Learned estimates of DFT results for materials that may not exist

Compound & Space group & Theory & Mean electron mass [electron masses] \\
\hline
WScMgNaO$_{6}$ & P2$_{1}$, no. 4 & ML-r²SCAN & 4 \\
K$_{2}$Cs$_{4}$Te$_{6}$Se$_{3}$ & Immm, no. 71 & ML-r²SCAN+rVV10 & 0.5 \\
Ag2SiTe3 & Cmce & ML-r²SCAN & 0.3 \\
La2MgMnFe9O18 & P-1 & ML-r²SCAN+U & 5 \\
AlGaMg$_{2}$O$_{5}$ & P2$_{1}$, no. 4 & ML-r²SCAN & 0.4 \\
HfFeLi$_{2}$O$_{6}$ & P1, no. 1 & ML-r²SCAN+U & 3 \\
AgMgAlTe3 & P1 & ML-r²SCAN+rVV10 & 0.21 \\
PaThNd$_{4}$Cs$_{4}$S$_{12}$ & P2$_{1}$, no. 4 & ML-r²SCAN+rVV10 & 2.6 \\
TaBaCsS$_{4}$ & P2/m, no. 10 & ML-r²SCAN+rVV10 & 1.3 \\
B$_{3}$P & Pa$\bar{3}$, no. 205 & ML-r²SCAN+rVV10 & 0.5 \\
CsRb7TlAsBr12 & Pna21 & ML-r²SCAN+rVV10 & 4 \\
Mo$_{2}$HfCs$_{2}$Fr$_{2}$F$_{16}$ & P2$_{1}$, no. 4 & ML-r²SCAN & 41 \\
Y$_{3}$Ca$_{6}$Na$_{3}$PoTe$_{13}$ & P$\bar{1}$, no. 2 & ML-r²SCAN+rVV10 & 0.5 \\
Mg$_{2}$BaO$_{3}$ & Immm, no. 71 & ML-r²SCAN & 0.6 \\
double perovskite Ca$_{3}$TeO$_{6}$ & - & ML-r²SCAN & 0.6 \\
SbGaSeS & Cc & ML-r²SCAN & 0.4 \\
Fr$_{2}$Sb$_{3}$ & Fmmm, no. 69 & ML-r²SCAN+rVV10 & 0.5 \\
ScCaCsF$_{6}$ & Imma, no. 74 & ML-r²SCAN & 4 \\
Br$_{8}$TaO$_{6}$ & P$\bar{1}$, no. 2 & ML-r²SCAN & 3 \\
Cu2Cd2O5 & P2/c & ML-r²SCAN & 1.9 \\
C26H36I2N4O6 & P-1 & ML-r²SCAN+rVV10 & 8 \\
Sr2InO3I & P4/nmm & ML-r²SCAN+rVV10 & 0.3 \\
Ag$_{2}$Rb$_{3}$HP$_{4}$O$_{14}$ & P$\bar{1}$, no. 2 & ML-r²SCAN & 3 \\
CaMnZnP2 & P2/m & ML-r²SCAN & 0.7 \\